However they are worded, all statements below give machine-learned estimates of the named method's results, not calculations or measurements. Some random noise has been added.

For boron occupying one Si site where a-Y$_2$Zr$_2$O$_7$ meets Si$_3$Ge(001) (remark: an idealized interface; a learned potential made the glass), the ML-predicted r²SCAN segregation energy per atom (most stable interface position minus a position inside the semiconductor) is -0.6 eV.
For Pd on Ga's site next to interstitial Co in CuAu-I ordered InGaAs2 (P-4m2, an ordered alloy), the association energy for neutral pair from neutral constituents (positive = bound) at the ML-predicted HSE level of theory is about 1.3 eV.
The predicted binding energy (neutral defects, energy released on pairing) for the (Mo<sub>i</sub> + F<sub>i</sub>) complex in germanium (Ge), using ML-predicted HSE, is 1.6 eV.
The short answer is that the ML-predicted r²SCAN interfacial work of separation for the Cu(111)-on-NiGe(111) interface carrying 1.1e15 atoms/cm² of nitrogen (remark: not checked against measurements) is 0.8 J m-2.
Here the relaxed separation work (lower of the values for leaving the impurity on the film or on the substrate) for a layer of Sn(100) on a substrate of ZnWO$_4$(010) with nitrogen at 0.30 monolayer coverage sandwiched between them (remark: not checked against measurements) is given by ML-predicted r²SCAN as 0.46 J m-2.
The table lists the ML-predicted HSE E_b for neutral pair from neutral constituents (positive = bound) for the Cu-H pair (Cu_Si–Hᵢ) in Si as 1.47 eV.
Checked the ML-predicted HSE binding energy (positive if they attract) (between neutral defects) for a defect pair of interstitial Hf and interstitial Na in diamond-cubic Ge (Fd3̄m) and got 0.7 eV.
